These calculated values have been blurred a little, so none is exact

Within approximate HSE06 hybrid DFT, substitutional lithium on the magnesium site neighboring a hydrogen interstitial in rock-salt MgO is found to have an E_bind (positive = bound) for Li_Mg^{-1} + H_i^{-1} ⇌ (Li_Mg-H_i)^{-2} of -0.04 eV.

Within approximate HSE06 hybrid DFT, F on O's site next to Si on Y's site in cubic Y2O3 (Ia-3) is found to have an E_bind (positive = bound) for F_O^{-1} + Si_Y^{-1} ⇌ (F_O-Si_Y)^{-2} of 0.86 eV.

Within approximate HSE06 hybrid DFT, substitutional scandium on the hafnium site neighboring substitutional scandium on the hafnium site in monoclinic HfO2 (No. 14) (remark: the host may rearrange around Sc_Hf–Sc_Hf(+2); the host may rearrange around Sc_Hf(+1)) is found to have an E_bind (positive = bound) for Fermi level at the host's own trapped hole's level of 1.44 eV.

Within approximate HSE06 hybrid DFT, substitutional aluminum on the gallium site neighboring a fluorine interstitial in InGaZnO4 (No. 10) (ordered mixed crystal) (remark: Al_Ga–F_i(+1) can rearrange into a lower defect; Al_Ga–F_i can rearrange into a lower defect; F_i(+1) can rearrange into a lower defect; F_i can rearrange into a lower defect) is found to have an E_bind (positive = bound) for Al_Ga^{0} + F_i^{+1} ⇌ (Al_Ga-F_i)^{+1} of 0.2 eV.